Output of a DFT surrogate for known or invented materials (not simulated directly)

SiAs4Se8 in P31m by ML-r²SCAN+rVV10 and r²SCAN -> hole Fröhlich coupling constant 0.9
CaLaHOCl2 in P4/nmm, no. 129 by ML-DFT (r2SCAN) -> hole Fröhlich coupling constant 6
TaON in P2_1/c, no. 14 by ML-DFT (r2SCAN) -> hole Fröhlich coupling constant 1.4
AgCuIn2Te2Se2 in C2, no. 5 by ML-r²SCAN+rVV10 and r²SCAN -> hole Fröhlich coupling constant 0.30
LiPdAsO4 in I4/mcm, no. 140 by ML-DFT (r2SCAN) -> hole Fröhlich coupling constant 2.9
SrMg2Se3 in Immm by ML-r²SCAN+rVV10 and r²SCAN -> hole Fröhlich coupling constant 2.2
Tl2ZrSe3 (thallium zirconium selenide) in P2_1/m, no. 11 by ML-r²SCAN+rVV10 and r²SCAN -> hole Fröhlich coupling constant 1.1
InZrSbO6 in P4_2nm, no. 102 by ML-DFT (r2SCAN) -> hole Fröhlich coupling constant 3.1